Properties predicted by machine learning for real and hypothetical materials (not first-principles results):

monolayer SnSe2 on Pd(110) was studied in ML-r²SCAN+rVV10, where its ideal work of separation (unrelaxed) equals 2.33 J/m2.
monolayer Bi₂Te₃ in contact with Pt(111) was studied in ML-r²SCAN+rVV10, where its ideal work of separation (unrelaxed) equals 1.65 J/m2.